Zr7ScZn2Ga4Ru4 [Amm2] by ML-r²SCAN => second-order elastic constant C66 84.4 GPa
Y6AlTe5 [C2/m] by ML-r2SCAN+rVV10 => second-order elastic constant C66 35.9 GPa